Calculated results with some random noise added

With approximate HSE06, we obtain for a complex of S replacing an O atom and a W atom occupying a Hf site in monoclinic HfO2 (remark: a level of S_O–W_Hf may be missing) a neutral complex dissociation energy of 1.16 eV.